Surrogate-model predictions

Compound	Method	Remark	Work of separation per unit area [J m-2]
trigonal Sb₂Te(0001) on top of rhombohedral NaInS₂(101̄4)	surrogate r2SCAN+rVV10	this method failed a lab check: work of separation	0.31
tetragonal Nb₂₁S₈(100) on top of orthorhombic RuSb₂(010)	surrogate r2SCAN+rVV10	this method failed a lab check: work of separation	2.05
hexagonal AuSn(101̄0) on top of orthorhombic SrRuO₃(010)	surrogate r2SCAN+rVV10	-	1.39
Pm-3m VIr3(110) on Pnma Ir2Si(010)	surrogate r2SCAN+rVV10	-	4.93
orthorhombic NiSb₂(101) on top of tetragonal Mo₃B₂(100)	surrogate r2SCAN+rVV10	-	3.09
Pnma SrRuO3(100) on Fm-3m KCl(110)	surrogate r2SCAN+rVV10	this method failed a lab check: work of separation	0.55
hexagonal YCu₅(112̄1) on top of tetragonal TaNi₂(112)	surrogate r2SCAN+rVV10	-	4.05
P4132 Ta3Al2C(110) on Pm-3m RbGeI3(110)	surrogate r2SCAN+rVV10	this method failed a lab check: work of separation	1.47
cubic MgAg(110) on top of orthorhombic BeO₂H₂(001)	surrogate r2SCAN+rVV10	this method failed a lab check: work of separation	0.67
Fm-3m Au(111) on Fm-3m NdS(100)	surrogate r2SCAN+rVV10	-	1.75
tetragonal MgH₂(100) on top of cubic ZnSe(110)	surrogate r2SCAN+rVV10	-	0.64
cubic CsAu(110) on top of orthorhombic GeSe(100)	surrogate r2SCAN+rVV10	-	0.46